Surrogate-model predictions

Calculations on P4/mmm PdHg(101) on a P6$_{3}$/mmc Nd(0001) substrate with ML-estimated r2SCAN+rVV10 yield a work per unit area to separate the interface into two free surfaces of 2.57 J m⁻².
Calculations on I4/mmm TaNi2(112) on Immm Na2PtO2(001) with ML-estimated r2SCAN+rVV10 (remark: this method failed a lab check: work of separation) yield a work per unit area to separate the interface into two free surfaces of 2.31 J m⁻².
With ML-estimated r2SCAN+rVV10, we obtain for Pbca ZnSb(010) on a F-43m InP(110) substrate a work per unit area to separate the interface into two free surfaces of 0.9 J m⁻².
With ML-estimated r2SCAN+rVV10, we obtain for Pnma PdGe(101) on C2/m TaAs2(20-1) a work per unit area to separate the interface into two free surfaces of 1.95 J m⁻².